At the ML-r²SCAN level, NiPd4AlP [No. 123] shows a CIELAB lightness L* of 83.3.
At the ML-r²SCAN+rVV10 level, AuGe2Te [No. 166] shows a CIELAB lightness L* of 91.1.
At the ML-r²SCAN level, GaFeSn2Ru [No. 216] shows a CIELAB lightness L* of 77.3.
According to ML-r²SCAN, HfNb4AlTcOs [No. 166] has a CIELAB lightness L* of 81.7.
According to ML-r²SCAN, VCr11 [No. 71] has a CIELAB lightness L* of 78.8.
At the ML-r²SCAN level, SrPd2Sb2 [No. 139] shows a CIELAB lightness L* of 73.0.
At the ML-r²SCAN level, Y2Zn3Ga4Al [No. 115] shows a CIELAB lightness L* of 80.9.
At the ML-r²SCAN level, SrPtPd2Ga4 [No. 166] shows a CIELAB lightness L* of 81.7.
At the ML-r²SCAN level, TiSi2Rh [P42/mmc] shows a CIELAB lightness L* of 77.8.
At the ML-r²SCAN+rVV10 level, Mo2ThZrAs4 [No. 10] shows a CIELAB lightness L* of 73.6.
At the ML-r²SCAN level, Y3Pt7Ag2 [No. 166] shows a CIELAB lightness L* of 81.2.
According to ML-r²SCAN, In8C3N4 [No. 166] has a CIELAB lightness L* of 59.0.
At the ML-r²SCAN level, GaPdAu2 [No. 119] shows a CIELAB lightness L* of 80.8.
At the ML-r²SCAN level, CaNi2In3 [No. 87] shows a CIELAB lightness L* of 77.7.
At the ML-r²SCAN level, Lu4AlGe4As [No. 2] shows a CIELAB lightness L* of 75.3.
According to ML-r²SCAN, BaAl2Sn3 [No. 191] has a CIELAB lightness L* of 88.1.
According to ML-r²SCAN, ordered CaZn2Ga1.5Al0.5 [No. 115] has a CIELAB lightness L* of 78.6.
At the ML-r²SCAN level, MgRh4Ga3 [Pmmm] shows a CIELAB lightness L* of 75.7.
At the ML-r²SCAN level, Ca4VP2Ir2W [No. 89] shows a CIELAB lightness L* of 72.4.
According to ML-r²SCAN, Hf5Ti5Si8 [Pbcm] has a CIELAB lightness L* of 75.6.
According to ML-r²SCAN, YNi4Ag [No. 216] has a CIELAB lightness L* of 83.2.
At the ML-r²SCAN level, La5OsSb2 [No. 55] shows a CIELAB lightness L* of 70.5.
According to ML-r²SCAN, TmAl [No. 221] has a CIELAB lightness L* of 83.5.
According to ML-r²SCAN, YSc4Ge [No. 51] has a CIELAB lightness L* of 76.0.
At the ML-r²SCAN level, IrAlV3 [No. 12] shows a CIELAB lightness L* of 80.3.
According to ML-r²SCAN, SnTi3S6 [No. 193] has a CIELAB lightness L* of 65.2.
At the ML-r²SCAN level, ordered YInGe0.5Si0.5 [No. 38] shows a CIELAB lightness L* of 79.6.
At the ML-r²SCAN level, Ni5Rh2Zn [No. 69] shows a CIELAB lightness L* of 86.2.
At the ML-r²SCAN+rVV10 level, Nb4MoS10 [R3m] shows a CIELAB lightness L* of 64.4.
According to ML-r²SCAN, MgLaRhGe2 [No. 12] has a CIELAB lightness L* of 74.5.
According to ML-r²SCAN, Ca2Ni4GaAs3 [P-4m2] has a CIELAB lightness L* of 75.4.
According to ML-r²SCAN, BaMgCoGa2 [No. 5] has a CIELAB lightness L* of 76.6.